Task: estimate the ML-r2SCAN result for SrSbAlSn2 in I-4m2.
Answer: reflectance at 550 nm 56 %

Task: estimate the ML-r2SCAN result for FeGaAl2 in P4/mmm.
Answer: reflectance at 550 nm 50 %

Q: What does ML-r2SCAN give for Tc2AsN2 in P-3m1?
A: The reflectance at 550 nm is 50 %.

Task: estimate the ML-r2SCAN result for Zr2GaRu in P4/mmm.
Answer: reflectance at 550 nm 56 %

Task: estimate the ML-r2SCAN result for Zn3PdCu2 in P-3m1.
Answer: reflectance at 550 nm 69 %

Q: What does ML-r2SCAN+rVV10 give for ScPdSn in P63/mmc?
A: The reflectance at 550 nm is 46 %.

Q: What does ML-r2SCAN give for InLaIrAu in F-43m?
A: The reflectance at 550 nm is 49 %.

Task: estimate the ML-r2SCAN result for TiAu3Al2 in P63/mmc.
Answer: reflectance at 550 nm 52 %

Q: What does ML-r2SCAN give for Cu18Ni2PtW3 in I4/mmm?
A: The reflectance at 550 nm is 63 %.

Task: estimate the ML-r2SCAN result for Sc8Ta4V6W3 in Fm-3m.
Answer: reflectance at 550 nm 56 %

Q: What does ML-r2SCAN give for SeCu4Au in P63/mmc?
A: The reflectance at 550 nm is 52 %.

Q: What does ML-r2SCAN+rVV10 give for Ba2InSnHg2S5 in P21/m?
A: The reflectance at 550 nm is 26 %.

Task: estimate the ML-r2SCAN result for BaIrAl3 in Imma.
Answer: reflectance at 550 nm 48 %

Q: What does ML-r2SCAN give for La6Ir3Se5S10 in Pbam?
A: The reflectance at 550 nm is 33 %.

Q: What does ML-r2SCAN give for Au2RhH in I-4m2?
A: The reflectance at 550 nm is 54 %.

Q: What does ML-r2SCAN give for ZrPd3Ag2 in Cmmm?
A: The reflectance at 550 nm is 55 %.